Output of a DFT surrogate

Ba3Mg4Si4 (space group Immm) was studied in ML-r²SCAN, where its estimated band gap equals 0.00 eV.